Rough figures, taken from calculations and perturbed at random

We ran approximate HSE06 on a single Y atom replacing Hf as a nearest neighbour of one Si atom in place of a host Hf atom in monoclinic HfO2 and found that its E(0/-1) − E_VBM is 0.99 eV.
We ran approximate HSE06 on a Si_Ge substitution paired with a vacant germanium site in germanium (remark: Si_Ge–v_Ge(-4) is lower with its parts further apart; at or just beyond a band edge in HSE06) and found that its position of the -3/-4 level above the VBM is 0.72 eV.
When a single Re atom replacing Mo in the first coordination shell of the O_S substitutional defect in bulk 2H-MoS2 is calculated with approximate HSE06 (remark: at or just beyond a band edge in HSE06), the transition level above valence band (0/-1) is 1.67 eV.
When Ca on Zr's site next to Y on Zr's site in monoclinic ZrO2 is calculated with approximate HSE06 (remark: the host may rearrange around Ca_Zr–Y_Zr(0); the host may rearrange around Ca_Zr–Y_Zr(-1)), the transition level above valence band (0/-1) is 0.56 eV.
When the nearest-neighbour configuration of Sc occupying one Si site and a single B atom replacing Si in 4H-SiC (P63mc) is calculated with approximate HSE06, the position of the -1/-2 level above the VBM is 1.46 eV.
We ran approximate HSE06 on C on O's site next to Zr on Si's site in α-quartz SiO2 (remark: C_O–Zr_Si(-1) has rearranged away from the named sites) and found that its location of ε(0/-1) above the valence band edge is 4.34 eV.
We ran approximate HSE06 on Mg on Al's site next to a vacancy of O in θ-Al2O3 and found that its ε(+1/-1) above the valence band maximum is 4.02 eV.
When O on N's site next to Si on B's site in bulk hexagonal BN is calculated with approximate HSE06 (remark: O_N–Si_B(-2) may not be converged), the transition level above valence band (0/-2) is 5.29 eV.